Machine-learning estimates, not calculations

Crystal; Theory; Remark; Work of separation (WoS) [J m-2]
Zr5Te6 (11-20) on a LiI (110) substrate; ML-predicted r²SCAN+rVV10; this method failed a lab check: work of separation; 0.43
ScAlN2 (100) [wurtzite (11-20)] on a Ba3As2O8 (0001) substrate; ML-predicted r²SCAN+rVV10; -; 0.91
TaN (11-20) [P-6m2] on a CsS (010) substrate; ML-predicted r²SCAN+rVV10; this method failed a lab check: work of separation; 1.32
Cu (100) on a RbTbSe2 (10-14) substrate; ML-predicted r²SCAN+rVV10; this method failed a lab check: work of separation; 0.93
K2SO4 (100) on a MgAl2O4 (111) substrate; ML-predicted r²SCAN+rVV10; -; 1.85
LaSb (100) on a Ta3Al2C (100) substrate; ML-predicted r²SCAN+rVV10; -; 2.06
In (101) on a SrMg (100) substrate; ML-predicted r²SCAN+rVV10; -; 1.48
P4/nmm SrTiN2(001) on R-3m NaInS2(10-14); ML-predicted r²SCAN+rVV10; -; 1.08
WSi2 (101) on a NaInSe2 (10-14) substrate; ML-predicted r²SCAN+rVV10; this method failed a lab check: work of separation; 0.81
I4/mcm TlSe(100) on Fm-3m Na2Se(111); ML-predicted r²SCAN+rVV10; -; 0.25
PaAs (100) on an AlB2-type YSi2 (11-20) substrate; ML-predicted r²SCAN+rVV10; -; 1.53
Os (0001) on a ScPt3 (111) substrate; ML-predicted r²SCAN+rVV10; -; 5.24